Output of a DFT surrogate for materials that may not exist:

[ML-r²SCAN+rVV10] Zr-terminated orthorhombic perovskite-structured SrZrO3(101)/Tl(0001) interface (remark: this method failed a lab check): work of separation = 0.62 J/m2